Surrogate-model predictions

Calculations on Fe(110) on MoO3(100) (molybdite structure) with ML-predicted r2SCAN+rVV10 (remark: this method failed a lab check: a work of adhesion's change between two substrates) yield a work of separation of 1.68 J/m². Calculations on Gd2BiO2(001)/CoB(210) with ML-predicted r2SCAN+rVV10 yield a work of separation of 2.99 J/m². With ML-predicted r2SCAN+rVV10, we obtain for P63/mmc Os(0001) on Im-3m Ta(110) a work of separation of 6.09 J/m². Calculations on Nb2Se(001)/ZrSi2(021) with ML-predicted r2SCAN+rVV10 yield a work of separation of 1.19 J/m². Calculations on MoB2(10-11)/1T'-MoTe2(001) with ML-predicted r2SCAN+rVV10 yield a work of separation of 1.6 J/m². With ML-predicted r2SCAN+rVV10, we obtain for TmTl(100)/Nb3Sn(100) a work of separation of 3.08 J/m². With ML-predicted r2SCAN+rVV10, we obtain for PrHg(110)/YNbO4(010) (remark: this method failed a lab check: work of separation) a work of separation of 0.99 J/m². With ML-predicted r2SCAN+rVV10, we obtain for Pm-3m SrZrO3(100) on Fm-3m SrCl2(111) a work of separation of 0.58 J/m². Calculations on the interface between Sr(001) and PdCoO2(01−11) with ML-predicted r2SCAN+rVV10 (remark: this method has passed no lab check, and failed one on pairs that react) yield a work of separation of 2.84 J/m². With ML-predicted r2SCAN+rVV10, we obtain for YGe(010)/Ta2N(10-10) a work of separation of 2.78 J/m². With ML-predicted r2SCAN+rVV10, we obtain for BaGeF6(01-12)/AlF3(01-12) a work of separation of 1.34 J/m². Calculations on LaOBr(001)/SrHBr(001) with ML-predicted r2SCAN+rVV10 yield a work of separation of 0.51 J/m². Calculations on ScB2(0001)/TiSi2(001) (Fddd) with ML-predicted r2SCAN+rVV10 yield a work of separation of 4.55 J/m². Calculations on P6422 TaSi2(10-10) on Fd-3m ZrW2(110) with ML-predicted r2SCAN+rVV10 yield a work of separation of 5.3 J/m². With ML-predicted r2SCAN+rVV10, we obtain for P-3m1 ZrTe2(0001) on P63/mcm Sc5Si3(0001) a work of separation of 1.63 J/m². With ML-predicted r2SCAN+rVV10, we obtain for Ta2Se(001)/ThP(100) a work of separation of 0.71 J/m².